Estimates, from a fitted model

# ML-estimated thermal conductivity [W/(m K)]
RbTa 15.4
ZrPdRh 16.0
MgSnAs2 5.6
Yb3In5O12 6.0
NdSbS2O 1.76
ZrFeO3 3.98
Nb0.1Sb1.9O3 1.76
NdEuHoGa4Cu 11.4
calcium titanium sulfide (CaTiS3) 1.00
Fe3PdP8 15.7
Ca0.99Pb0.01H2O2 13.2
Ba6Pr2Sb10 [P-62c] 2.45
Pd3Si2Te6 7.1
Br0.92I0.08 0.58
Y6TeS12 1.36
Zn2Ge7Tl6Se19 0.484
ScCoSb 4.63
RbZnH3 2.01
NaAlS2 3.18
Cu0.75Ag0.2Sm0.15In0.85Te2 0.99
Ba4AsPO 0.74
K2Sm4Ge10N8O15 3.62
Si3B4O12 7.9
GdSBrO4 2.21